compound  symmetry  theory  remark  result
a-Nb0.9Zr0.1O2.45/GaN insulator-semiconductor interface  -  ML-r2SCAN with hybrid band edges  a learned potential made the glass; this method failed a lab check  electron barrier 0.80 eV
amorphous 83.7SiO2–16.3Al2O3 (mol%)  -  an ML model of a learned potential  -  density 2.30 g/cm³
Mn5V(PO4)6  P1  ML-r2SCAN, quasi-harmonic to first order  -  mean linear thermal expansion at 300 K by r2SCAN 3.1 10⁻⁶/K
a-Ge0.48Al0.39Ta0.13O1.654N0.144  -  ML-hybrid DFT (HSE06)  a learned potential made the glass  predicted gap with tail states 4.28 eV